Surrogate-model predictions

Compound & Functional & Remark & W_sep [J/m^2] \\
\hline
P63/mmc Ti(10-11) on R-3 Mo3Te4(01-12) & ML-r2SCAN+rVV10 & - & 2.12 \\
I41/amd Sn(110) on Pnma Sb2Se3(100) & ML-r2SCAN+rVV10 & this method failed a lab check: work of separation & 0.38 \\
Bi₂O₂Se (103) [I4/mmm] on NdOCl (001) [P4/nmm] & ML-r2SCAN+rVV10 & - & 0.54 \\
Pd₃S (001) [Cmcm] on PtSi (011) [Pnma] & ML-r2SCAN+rVV10 & - & 2.82 \\
Pm-3n V3Sb(110) on Pnma Ni2Si(100) & ML-r2SCAN+rVV10 & - & 5.12 \\
Mo₂C (111) [Pbcn] on InSb (110) [F4̄3m] & ML-r2SCAN+rVV10 & this method failed a lab check: work of separation & 2.22 \\
BaCeO₃ (001) [Pnma] on LaYO₃ (001) [Pnma] & ML-r2SCAN+rVV10 & - & 2.44 \\
La (100) [Fm3̄m] on Ru (101̄1) [P6₃/mmc] & ML-r2SCAN+rVV10 & - & 3.87 \\